Na2ScInSe4 (space group P2/m, #10) / ML-r2SCAN+rVV10 / shear elastic modulus 29.0 GPa
Hg2GaTe3At (space group Cm, #8) / ML-DFT (r2SCAN) / electronic part of the relative permittivity at the r²SCAN level 10.0
Ca2Si2Sb3P (space group C2), (201) surface / ML-DFT (r2SCAN) / specific surface energy 0.50 J m-2
amorphous Si65Al22Y13 oxynitride with 6% N / ML-hybrid DFT (HSE06) (remark: a learned potential made the glass) / predicted energy gap including band tails 5.21 eV
HfRu3Ga2 (space group P-3m1, #164) / ML-DFT (r2SCAN) / shear elastic modulus 102 GPa
amorphous Al0.65Mg0.3Ti0.05O1.38 / an ML model of a learned potential / density (d) 2.91 g/cm3
Cs4SeS (space group P4/mmm, #123) / ML-hybrid DFT (HSE06) / predicted Eg 2.67 eV
Si0.375Sn0.625/AlAs0.625Sb0.375 on InP(110) / ML-HSE06+SOC (remark: this method failed a lab check) / VBO (Si0.375Sn0.625 relative to AlAs0.625Sb0.375) 0.75 eV
TiV3Pb2O12 (space group Pca21, #29) / ML-DFT (r2SCAN) / formation energy -2.36 eV atom⁻¹
Y5ZrAg4 (space group P4/mmm, #123) / ML-DFT (r2SCAN) / plasma frequency ωp 3.35 eV
Cs3Li11Bi10O22 (space group R3, #146) / ML-DFT (r2SCAN) / effective mass of electrons 1.30 m₀
two-layer GeTe2 / ML-r2SCAN+rVV10 (remark: this method failed a lab check) / work of separation W_sep 0.334 J m-2
Mo2N contact to GaN(0001) / ML-r2SCAN with HSE06 band edges (remark: this method failed a lab check) / Schottky barrier Φn 1.02 eV
Bi2TiBr4(011) surface (space group Pbam, #55), from the bulk band edges / ML-r2SCAN+U / ionization energy 5.27 eV
Ba2Bi2O5 (space group P21/c, #14), Pb(Bi) / an ML model of the study of a defect (r2SCAN, against HSE06's band edges, with one trapped carrier's self-interaction removed) (remark: further charges may be stable) / defect formation energy at mid-gap under the most favorable growth conditions 0.19 eV
Ge17Se2 (space group R-3m, #166) / ML-DFT (r2SCAN) / plasma frequency ωp 1.11 eV
MnZnSi (space group P-62m, #189), V(Mn)[0], Mn-rich regime / ML-DFT (r2SCAN) / ΔEf 0.92 eV
Hf2Mn2Tl2PbSe8 (space group C2/c, #15) / ML-HSE06+D3 / predicted Eg 1.58 eV
HfBa3V (space group P21/m, #11) / ML-DFT (r2SCAN) / plasma frequency ωp 1.48 eV
P63/mmc WS2(0001) on I4/m XeIF7(001) / ML-r2SCAN+rVV10 (remark: this method failed a lab check) / W_sep 0.13 J m-2
amorphous Al0.46P0.34Ti0.2O1.94 / ML-DFT (r2SCAN) (remark: a learned potential made the glass) / DC dielectric constant 7.8
ZnTaMn (space group Imma, #74) / ML-DFT (r2SCAN) / plasma frequency ωp 2.74 eV
amorphous Si45Y28Zr27 oxide / ML-r2SCAN with HSE06's shift (remark: a learned potential made the glass; this method failed a lab check) / predicted E_Tauc 5.68 eV
CdP2 (space group P43212, #96), Ni(i) / an ML model of the study of a defect (r2SCAN, against HSE06's band edges) (remark: further charges may be stable) / defect formation energy at mid-gap under the most favorable growth conditions 1.58 eV